Machine-learning estimates, not calculations

According to ML-predicted HSE06, N on O's site next to N on O's site in monoclinic HfO2 [P21/c] has a binding energy (positive if they attract) (N_O(-1) + N_O(-1) → N_O–N_O(-2)) of -0.29 eV.